Learned estimates of DFT results:

Lu8Al7GaNi7Au in P-3m1
functional: ML-r2SCAN
shear elastic modulus: 54 GPa